K3CeBi2S6 (C2/m) by ML-r²SCAN+rVV10 => average electron effective mass 1.15 m_0